Estimated by a model fitted to DFT

[ML-HSE06] monoclinic HfO2 (space group P21/c), interstitial N next to interstitial N: charge-conserving binding energy for N_i(+1) + N_i(+1) → N_i–N_i(+2) = 1.54 eV
[ML-predicted HSE06] 4H-SiC, Fe interstitial immediately neighbouring the Zn_C substitutional defect: energy lowering upon pairing, Zn_C(0) + Fe_i(+1) → Zn_C–Fe_i(+1) = 1.62 eV
[ML-HSE06] diamond cubic Si, interstitial Fe beside P substituting for Si: binding energy, neutral complex from neutral partners = 0.01 eV
[ML-estimated HSE06] wurtzite GaN, first-neighbour pair formed by a vacancy left by a missing Ga atom and As at a site normally held by Ga: charge-conserving binding energy for As_Ga(+2) + v_Ga(-1) → As_Ga–v_Ga(+1) = 1.76 eV
[estimated HSE06] θ-Al2O3 (space group C2/m), Ca_Al substitution paired with an iron atom at an interstitial site (remark: shallow levels aren't counted): transition level below conduction band (+1/0) = 3.91 eV
[ML-estimated HSE06] monoclinic ZrO2, Cd_Zr-Ge_Zr pair: energy lowering upon pairing, Cd_Zr(0) + Ge_Zr(+1) → Cd_Zr–Ge_Zr(+1) = 0.61 eV